At the ML-r2SCAN level, orthorhombic ZnNa₂GeO₄ (Pmn2₁, #31) shows a bulk modulus of 80 GPa.

According to ML-r²SCAN+rVV10 with HSE06 band edges, a film of cubic CsH(100) on tetragonal ZrO₂(100) has a valence offset (film less substrate) of 1.35 eV.